SrGeO2 [No. 9] by ML-HSEsol => predicted band gap 2.7 eV